Surrogate-model predictions

Q: What does estimated HSE06 give for the cadmium-carbon pair (Cd_Hf–C_O) in baddeleyite-type HfO2 (remark: shallow levels aren't counted)?
A: The (0/1-) acceptor level above the valence band is 3.49 eV.

Task: estimate the surrogate HSE06 result for the potassium-fluorine pair (K_i–F_i) in low quartz (O2Si).
Answer: pair binding energy (isolated defects minus complex) for neutral pair from neutral constituents 6.95 eV

Q: What does surrogate HSE06 give for the oxygen-phosphorus pair (O_i–P_Zr) in baddeleyite (O2Zr) (remark: shallow levels aren't counted)?
A: The (1+/1-) transition level above the valence band is 2.1 eV.

Q: What does ML-HSE06 give for W migration by the interstitial mechanism in Si2N2O (space group Cmc21) (orthorhombic, charge 0)?
A: The migration barrier is 1.01 eV.

Task: estimate the ML-predicted r2SCAN result for nickel hopping between interstitial positions in 4H-CSi (q=+1).
Answer: migration barrier 1.63 eV

Q: What does ML-estimated HSE06 give for B on Si's site next to C on Si's site in beta-Si3N4 (space group P63/m) (remark: shallow levels aren't counted)?
A: The (1-/2-) double acceptor level above the valence band is 4.54 eV.

Task: estimate the ML-HSE06 result for Zn on Hf's site next to interstitial F in HfZrO4 (space group Pc) (an ordered alloy) (remark: shallow levels aren't counted).
Answer: (1+/0) donor level above the valence band 0.69 eV

Task: estimate the ML-HSE06 result for the titanium-sodium pair (Ti_Ga–Na_Ga) in β-Ga2O3 (space group C2/m) (remark: shallow levels aren't counted).
Answer: (2+/1+) double donor level above the valence band 0.25 eV

Q: What does ML-HSE06 give for I migration by the interstitial mechanism in InGaZnO4 (space group P2/m) (ordered crystalline, charge +1)?
A: The migration barrier is 0.68 eV.

Task: estimate the estimated HSE06 result for tellurium hopping between interstitial positions in wurtzite GaN (q=0).
Answer: migration barrier 1.31 eV

Q: What does estimated r2SCAN give for manganese hopping between interstitial positions in zircon-type HfO4Si (q=0)?
A: The migration barrier is 0.55 eV.

Q: What does ML-estimated r2SCAN give for tungsten hopping between interstitial positions in θ-Al2O3 (q=+1)?
A: The migration barrier is 1.04 eV.

Q: What does estimated HSE06 give for the sodium-cobalt pair (Na_i–Co_i) in diamond cubic Si?
A: The pair binding energy (isolated defects minus complex) for Co_i^{•} + Na_i^{•} ⇌ (Co_i-Na_i)^{••} is -0.28 eV.

Task: estimate the estimated HSE06 result for the indium-carbon pair (In_Y–C_O) in cubic O3Y2 (remark: shallow levels aren't counted).
Answer: (4+/2+) transition level above the valence band 2.64 eV

Q: What does ML-predicted r2SCAN give for diffusion of cadmium-site tungsten via cadmium vacancies in zinc-blende CdTe (q=-2)?
A: The migration barrier is 1.55 eV.

Task: estimate the estimated HSE06 result for the oxygen-iodine pair (O_i–I_As) in CuAu-type In0.5Ga0.5As (an ordered alloy).
Answer: pair binding energy (isolated defects minus complex) for I_As^{••} + O_i^{×} ⇌ (I_As-O_i)^{••} 0.02 eV

Q: What does surrogate HSE06 give for the vacancy-germanium pair (V_Al–Ge_Al) in zinc-blende AlAs?
A: The pair binding energy (isolated defects minus complex) for neutral pair from neutral constituents is 1.88 eV.

Q: What does ML-estimated HSE06 give for Ga on O's site next to Hf on La's site in hexagonal La2O3 (space group P-3m1) (remark: shallow levels aren't counted)?
A: The (1+/0) donor level above the valence band is 3.06 eV.

Q: What does ML-predicted HSE06 give for the tellurium-germanium pair (Te_O–Ge_Mg) in MgO (space group Fm-3m) (remark: shallow levels aren't counted)?
A: The (0/1-) acceptor level above the valence band is 5.92 eV.

Task: estimate the surrogate HSE06 result for Na on Ge's site next to interstitial Cr in rutile GeO2 (space group P42/mnm) (remark: shallow levels aren't counted).
Answer: (1+/0) donor level above the valence band 1.29 eV

Q: What does surrogate r2SCAN give for diffusion of calcium-site beryllium via calcium vacancies in fluorite-type CaF2 (q=-2)?
A: The migration barrier is 1.38 eV.

Task: estimate the ML-estimated HSE06 result for the gallium-calcium pair (Ga_In–Ca_In) in cubic In2O3.
Answer: pair binding energy (isolated defects minus complex) for Ca_In^{•} + Ga_In^{×} ⇌ (Ca_In-Ga_In)^{•} 0.43 eV

Task: estimate the ML-estimated HSE06 result for the oxygen-iron pair (O_Ti–Fe_Ti) in tetragonal O3SrTi (space group I4/mcm).
Answer: pair binding energy (isolated defects minus complex) for Fermi energy at the conduction band edge -0.01 eV

Q: What does ML-estimated HSE06 give for the copper-iron pair (Cu_i–Fe_Ti) in anatase O2Ti (space group I41/amd)?
A: The pair binding energy (isolated defects minus complex) for neutral pair from neutral constituents is 2.55 eV.